Estimates for ideal, clean interfaces

At the ML-r2SCAN+rVV10 level, a hexagonal Dy(0001)/orthorhombic BaSiO3(001) junction (remark: this method failed a lab check: work of separation) shows a W_sep of 1.1 J/m².

According to ML-r2SCAN+rVV10, a tetragonal YB4(100)/monoclinic In6S7(101) junction (remark: this method failed a lab check: work of separation) has a W_sep of 1.6 J/m².

At the ML-r2SCAN+rVV10 level, a B20 PdGa(111)/cubic CeO2(111) junction (remark: this method failed a lab check: work of separation) shows a W_sep of 1.3 J/m².

According to ML-r2SCAN+rVV10, an orthorhombic CuTe(001)/trigonal SnS2(0001) junction (remark: this method failed a lab check: work of separation) has a W_sep of 0.3 J/m².

At the ML-r2SCAN+rVV10 level, a tetragonal V3B2(110)/hexagonal NbN(10-10) junction shows a W_sep of 4.4 J/m².

According to ML-r2SCAN+rVV10, a bcc W(110)/orthorhombic Cu3Sn(021) junction has a W_sep of 3.5 J/m².

At the ML-r2SCAN+rVV10 level, a C15 ZrW2(100)/cubic LuS(100) junction shows a W_sep of 2.8 J/m².

According to ML-r2SCAN+rVV10, a tetragonal MoSi2(001)/AlB2-type YSi2(10-10) junction has a W_sep of 2.2 J/m².